Machine-learning estimates for real and hypothetical materials.

ML-DFT (r2SCAN) run on Y3CBi in P4/mbm finished: imaginary part of the interband dielectric function at 2 eV = 8.3
ML-DFT (r2SCAN) run on Zr3Mg2O8 in C2/m, temp. 300 K finished: percentage of lattice thermal conductivity from wave-like tunnelling = 8.8
ML-r2SCAN with HSE06's shift run on non-crystalline Al0.46Mg0.34B0.2O1.33 (remark: a learned potential made the glass; this method failed a lab check) finished: n(633 nm) = 1.627
ML-optB86b-vdW run on CdSiO3 in R-3 finished: mass per unit volume = 6.05 g cm⁻³